Estimated by a model fitted to DFT

According to surrogate r2SCAN+rVV10, the tetragonal Sn(100)/PbFCl-type CaHBr(001) interface (remark: this method failed a lab check: work of separation) has a work of separation of 0.24 J/m². According to surrogate r2SCAN+rVV10, the tetragonal VNi$_3$(001)/trigonal CaMg$_2$Bi$_2$(0001) interface (remark: this method failed a lab check: work of separation) has a work of separation of 2 J/m². According to surrogate r2SCAN+rVV10, the L12 Ni$_3$Si(110)/tetragonal NbTe$_4$(100) interface has a work of separation of 2.04 J/m². At the surrogate r2SCAN+rVV10 level, the rock-salt HgPo(100)/rhombohedral Ni$_3$C(10$\bar{1}$4) interface shows a work of separation of 2.59 J/m². At the surrogate r2SCAN+rVV10 level, Pm-3m ScPt(110) on P-4m2 AlInAs2(112) [zincblende (110)] (remark: this method failed a lab check: work of separation) shows a work of separation of 1.84 J/m². At the surrogate r2SCAN+rVV10 level, the hexagonal Hf(0001)/tetragonal CuInS$_2$(101) interface (remark: this method failed a lab check: work of separation) shows a work of separation of 3.19 J/m². At the surrogate r2SCAN+rVV10 level, I41/a CaZnF4(101) on Pnma SrCO3(001) shows a work of separation of 1.14 J/m². According to surrogate r2SCAN+rVV10, the Ni(001)/MoO$_2$($\bar{1}$01) (tugarinovite structure) interface (remark: this method has passed no lab check, and failed one on pairs that react) has a work of separation of 2.15 J/m². According to surrogate r2SCAN+rVV10, the cubic NiAl(110)/δ-Ni$_2$Si(001) interface has a work of separation of 3.25 J/m². According to surrogate r2SCAN+rVV10, P42/nmc HfO2(001) on Cmcm CsCuO(100) has a work of separation of 1.05 J/m². At the surrogate r2SCAN+rVV10 level, P6422 TaSi2(10-10) on Fm-3m LiBr(110) (remark: this method failed a lab check: work of separation) shows a work of separation of 0.73 J/m². According to surrogate r2SCAN+rVV10, the rhombohedral YOF(0001)/trigonal SnSe$_2$(0001) interface has a work of separation of 0.38 J/m². At the surrogate r2SCAN+rVV10 level, the monoclinic Ni$_3$Sn$_4$(001)/orthorhombic CrB(111) interface shows a work of separation of 2.77 J/m². According to surrogate r2SCAN+rVV10, the CsCl-type NdHg(110)/trigonal ZrSe$_2$(0001) interface (remark: this method failed a lab check: work of separation) has a work of separation of 1.23 J/m². According to surrogate r2SCAN+rVV10, the rhombohedral LiTaO$_3$(11$\bar{2}$0)/orthorhombic TlF$_3$(010) interface has a work of separation of 1.94 J/m². According to surrogate r2SCAN+rVV10, the L10 NbIr(101)/SiO$_2$(101) [P4$_1$2$_1$2] interface (remark: this method failed a lab check: work of separation) has a work of separation of 2.92 J/m². At the surrogate r2SCAN+rVV10 level, Fm-3m Ag(110) on Fd-3m PrPt2(110) shows a work of separation of 2.32 J/m². At the surrogate r2SCAN+rVV10 level, the hexagonal BaAgP(0001)/rhombohedral YOF(0001) interface shows a work of separation of 0.36 J/m². At the surrogate r2SCAN+rVV10 level, the CoAl(110)/ScN(001) (rock salt structure) interface (remark: this method failed its lab check) shows a work of separation of 1.66 J/m². At the surrogate r2SCAN+rVV10 level, the fcc Pd(110)/hexagonal NiSb(10$\bar{1}$0) interface shows a work of separation of 2.98 J/m². According to surrogate r2SCAN+rVV10, the TiN(001)/MoO$_2$(010) (tugarinovite structure) interface (remark: this method has passed no lab check, and failed one on pairs that react) has a work of separation of 1.71 J/m². According to surrogate r2SCAN+rVV10, the rocksaline MgMoN$_2$(10$\bar{1}$2)/cubic NaCl(100) interface has a work of separation of 0.37 J/m². At the surrogate r2SCAN+rVV10 level, the cubic CrN(100)/monoclinic CaGa$_4$O$_7$(100) interface shows a work of separation of 2.48 J/m². At the surrogate r2SCAN+rVV10 level, the marcasite-type NiSb$_2$(010)/tetragonal NbAs(103) interface shows a work of separation of 1.27 J/m². According to surrogate r2SCAN+rVV10, Co(0001) on BaO-ended BaSnO3(001) (cubic perovskite structure) (remark: this method failed a lab check: a work of adhesion's change between two substrates) has a work of separation of 0.83 J/m². At the surrogate r2SCAN+rVV10 level, the tetragonal InPS$_4$(100)/trigonal La$_2$O$_2$S(0001) interface shows a work of separation of 0.28 J/m². At the surrogate r2SCAN+rVV10 level, the cubic FeNi$_3$(110)/hexagonal Pt$_2$Si$_3$(0001) interface shows a work of separation of 4.37 J/m². According to surrogate r2SCAN+rVV10, the Cu(111)/LiCl(001) (rock salt structure) interface (remark: this method failed a lab check: a work of adhesion's change between two substrates) has a work of separation of 0.37 J/m². According to surrogate r2SCAN+rVV10, the α-V$_2$C(110)/cubic BaF$_2$(110) interface (remark: this method failed a lab check: work of separation) has a work of separation of 1.28 J/m². At the surrogate r2SCAN+rVV10 level, P63/mmc PdTe(10-10) on Pm-3m ThRh3(100) shows a work of separation of 3.24 J/m². At the surrogate r2SCAN+rVV10 level, the Y(0001)/N-terminated Ti$_3$AlN(111) (antiperovskite structure) interface (remark: this method has passed no lab check, and failed one on pairs that react) shows a work of separation of 3.11 J/m². At the surrogate r2SCAN+rVV10 level, P63/mmc Ti(0001) on I4/mcm Ba3SiO5(110) (remark: this method failed a lab check: work of separation) shows a work of separation of 2.01 J/m².